Learned estimates of DFT results for known or invented materials (not first-principles results).

PbNb₂O₆ (space group P4/mmm); ML-G0W0 with spin-orbit coupling; predicted band gap 3.0 eV
YNiBi (space group F-43m); ML-DD-r2SCANH with spin-orbit coupling; predicted band gap 0.3 eV
C₁₆H₁₀Br₂O₃ (space group P-1); ML-DFT-HSE06; predicted band gap 3.3 eV
CsRbNb2O4F4 (space group P212121); ML-DFT-HSE06; predicted band gap 4.7 eV
Sr₄Y₂Se₄F₇ (space group Pmmn); ML-DFT-HSE06; predicted band gap 0.0 eV
LiAlSnTa₂WO₁₂ (space group P-42₁m); ML-DD-RSH-CAM with spin-orbit coupling; predicted band gap 5.1 eV
Na₂CuP₄O₁₂ (space group P2₁/c); ML-DFT-HSE06; predicted band gap 4.6 eV
ScSiSn₆Se₁₇ (space group R-3m); ML-DFT-HSE06; predicted band gap 0.0 eV
Ca₂DyScSe₆ (space group P1); ML-DFT-HSE06 (remark: 4f levels left out); predicted band gap 1.7 eV
MgHg₂ZnTe₄ (space group I-42m); ML-DFT-HSE06; predicted band gap 1.2 eV
Li₄B₃ (space group Pnma); ML-DFT-HSE06; predicted band gap 0.0 eV
SrY₂S₄ (space group Pnma); ML-G0W0 with spin-orbit coupling; predicted band gap 3.3 eV
C₃H₁₀NCl (space group P2₁/m); ML-DFT-HSE06; predicted band gap 7.2 eV
TlInSnCl6 (space group P312); ML-DFT-HSE06; predicted band gap 3.5 eV
Rb₂NaBiF₆ (space group Fm-3m); ML-DFT-HSE06; predicted band gap 6.3 eV
BeMoSiO₆ (space group P1); ML-DFT-HSE06; predicted band gap 4.5 eV